Estimates, from a fitted model

ML-estimated bandgap [eV]
TlGaSe2O6 [C2/m] is 4.3
Mg<sub>2</sub>GaAgSeO<sub>3</sub> is 2.4
Gd<sub>2</sub>SiCl<sub>2</sub> is 0.34
LuP0.04As0.96O4 is 5.8
Er<sub>2</sub>MgB<sub>4</sub>O<sub>10</sub> is 6.7
Cu3AuS2 is 1.6
KSrBr3 is 6.2
Ho<sub>2</sub>SnSe<sub>5</sub> is 0.8
CrP<sub>2</sub>N<sub>3</sub>SCl<sub>10</sub> is 2.3
Na<sub>3</sub>Zn(AlO<sub>2</sub>)<sub>5</sub> is 5.1
Ag<sub>2</sub>Lu<sub>2</sub>SiSe<sub>6</sub> is 2.0
Ag<sub>0.65</sub>Bi<sub>0.27</sub>In<sub>0.18</sub>I<sub>2</sub> is 1.8
KMg2BCl2O3 [R32] is 7.4
Cs<sub>2</sub>AgBiBr<sub>1.4</sub>Cl<sub>4.6</sub> is 2.6
La0.89Eu0.11AlO3 is 5.2
La<sub>0.96</sub>FeS<sub>2.4</sub>O<sub>0.6</sub> is 1.0